BeScAlSnO6 (Pna21), Sn and Sc on each other's sites, charge: 0; ML-r²SCAN+U; energy to exchange two nearby atoms: 0.39 eV
Y₆Ag₅Ge (Cmmm), single Y ↔ Ge site swap, charge: 0; ML-r2SCAN meta-GGA; energy to exchange two nearby atoms: 2.13 eV
niobium disilicide (I4/mmm), single Nb ↔ Si site swap, charge: 0; ML-r2SCAN meta-GGA; energy to exchange two nearby atoms: 4.70 eV
CeAl₂PuO₆ (C2), single Pu ↔ Al site swap, charge: 0; ML-r2SCAN meta-GGA; energy to exchange two nearby atoms: 3.11 eV
Cs₁₅In₄SbTe₉Se (C2/m), single Se ↔ Sb site swap, charge: 0; ML-r²SCAN+rVV10; energy to exchange two nearby atoms: 0.46 eV
V₃As₂ (P4/m), single As ↔ V site swap, charge: 0; ML-r2SCAN meta-GGA; energy to exchange two nearby atoms: 4.57 eV
Ag₂AsScS₄ (I4̄), single Ag ↔ As site swap, charge: 0; ML-r2SCAN meta-GGA; energy to exchange two nearby atoms: 0.73 eV
Ca₂V₃O₈ (C2/m), single Ca ↔ V site swap, charge: 0; ML-r²SCAN+U; energy to exchange two nearby atoms: 2.38 eV
Hf5S4 (I4/m), Hf and S on each other's sites, charge: 0; ML-r2SCAN meta-GGA; energy to exchange two nearby atoms: 4.56 eV
Tl₈W₃SO₂₄ (P2₁/m), single W ↔ Tl site swap, charge: 0; ML-r2SCAN meta-GGA; energy to exchange two nearby atoms: 2.13 eV
Co₂RuGa₃ (P4/mmm), single Co ↔ Ru site swap, charge: 0; ML-r2SCAN meta-GGA; energy to exchange two nearby atoms: -0.08 eV
GdFe₃Al₂ (P6/mmm), single Al ↔ Gd site swap, charge: 0; ML-r2SCAN meta-GGA; energy to exchange two nearby atoms: 1.92 eV
CaLaAlSi (Amm2), Si and La on each other's sites, charge: 0; ML-r2SCAN meta-GGA; energy to exchange two nearby atoms: 4.02 eV
BiGa₃O₆ (P2₁/m), single Bi ↔ Ga site swap, charge: 0; ML-r²SCAN+rVV10; energy to exchange two nearby atoms: 1.98 eV
LaSc₂Mg (P4mm), single La ↔ Sc site swap, charge: 0; ML-r2SCAN meta-GGA; energy to exchange two nearby atoms: 0.31 eV
CaNi₅ (P6/mmm), single Ca ↔ Ni site swap, charge: 0; ML-r2SCAN meta-GGA; energy to exchange two nearby atoms: 3.04 eV
MgIr₃Al₂ (Cmmm), single Ir ↔ Mg site swap, charge: 0; ML-r2SCAN meta-GGA; energy to exchange two nearby atoms: 2.61 eV
Y2Co4GaO3 (P-4m2), Ga and O on each other's sites, charge: 0; ML-r2SCAN meta-GGA; energy to exchange two nearby atoms: 3.94 eV
C₁₀H₁₁NO₂ (P1̄), single N ↔ H site swap, charge: 0; ML-r2SCAN meta-GGA; energy to exchange two nearby atoms: 0.53 eV
LaPtIn (P6̄2m), single In ↔ Pt site swap, charge: 0; ML-r2SCAN meta-GGA; energy to exchange two nearby atoms: 1.44 eV
OPt₃ (Pnma), single Pt ↔ O site swap, charge: 0; ML-r2SCAN meta-GGA; energy to exchange two nearby atoms: 1.93 eV
KNaTlBi (P4/nmm), single K ↔ Tl site swap, charge: 0; ML-r²SCAN+rVV10; energy to exchange two nearby atoms: 0.48 eV
Ti₅GaSb₃ (P6₃/mcm), single Ga ↔ Sb site swap, charge: 0; ML-r2SCAN meta-GGA; energy to exchange two nearby atoms: 0.99 eV
CuAl (Pm3̄m), single Al ↔ Cu site swap, charge: 0; ML-r2SCAN meta-GGA; energy to exchange two nearby atoms: 0.92 eV
Rh₅CuIn₆ (P2/m), single Rh ↔ In site swap, charge: 0; ML-r2SCAN meta-GGA; energy to exchange two nearby atoms: 1.75 eV
Mg3NbN4 (Pm-3m), Nb and Mg on each other's sites, charge: 0; ML-r2SCAN meta-GGA; energy to exchange two nearby atoms: 0.43 eV
dicalcium ferrite (Ima2), single Fe ↔ Ca site swap, charge: 0; ML-r2SCAN meta-GGA; energy to exchange two nearby atoms: 2.45 eV
CdZnSb₂ (Pca2₁), single Cd ↔ Sb site swap, charge: 0; ML-r2SCAN meta-GGA; energy to exchange two nearby atoms: 1.40 eV
Ra₃SrIr₂S₉ (C2/c), single Ra ↔ Sr site swap, charge: 0; ML-r2SCAN meta-GGA; energy to exchange two nearby atoms: 1.04 eV
Zr₅PdSb₃ (P6₃/mcm), single Pd ↔ Sb site swap, charge: 0; ML-r2SCAN meta-GGA; energy to exchange two nearby atoms: 1.62 eV
Pt5Si4 (I4/m), Pt and Si on each other's sites, charge: 0; ML-r2SCAN meta-GGA; energy to exchange two nearby atoms: 1.98 eV
YRh₄Ga₃ (R3̄m), single Rh ↔ Ga site swap, charge: 0; ML-r2SCAN meta-GGA; energy to exchange two nearby atoms: 2.13 eV